Estimates for ideal, clean interfaces

At the surrogate r²SCAN+rVV10 level, Pb(111) grown on NbIr3(100) shows an ideal work of separation (W_sep) of 3.21 J m⁻².